Task: estimate the ML-DFT-r2SCAN result for the yttrium copper selenide YCuSe2 [P-42_1m, #113].
Answer: rigidity modulus 31.5 GPa

Q: What does ML-r2SCAN+U give for Cu2GaVO6 [R3]?
A: The rigidity modulus is 55 GPa.

Task: estimate the ML-DFT-r2SCAN result for YLi4Pt [Pmma].
Answer: rigidity modulus 14.5 GPa

Task: estimate the ML-r2SCAN+U result for BaCoTe2O8 [C2/c, #15].
Answer: rigidity modulus 39.0 GPa